{"compound": "Dy3Ni2B2C3", "space_group": "I4/mmm, no. 139", "method": "ML-DFT-r2SCAN", "bulk modulus [GPa]": 160}
{"compound": "Cs2FeSiO4", "space_group": "Pc, no. 7", "method": "ML-r2SCAN+U", "bulk modulus [GPa]": 50.2}
{"compound": "Rb3Nd2(NbO4)3", "space_group": "R-3c, no. 167", "method": "ML-DFT-r2SCAN", "bulk modulus [GPa]": 63}
{"compound": "Pr4GeTe3", "space_group": "Cmmm, no. 65", "method": "ML-DFT-PBEsol", "bulk modulus [GPa]": 61}
{"compound": "BiSnPo2", "space_group": "P63/mcm, no. 193", "method": "ML-DFT-PBEsol", "bulk modulus [GPa]": 49.0}
{"compound": "Rb3NpO4(OH)2·6H2O", "space_group": "C2/c", "method": "ML-r2SCAN+rVV10", "bulk modulus [GPa]": 27.3}
{"compound": "Ac2La3AlP9", "space_group": "R3m, no. 160", "method": "ML-r2SCAN+rVV10", "bulk modulus [GPa]": 73}
{"compound": "CoZnBe4N4", "space_group": "R3m", "method": "ML-DFT-r2SCAN", "bulk modulus [GPa]": 207}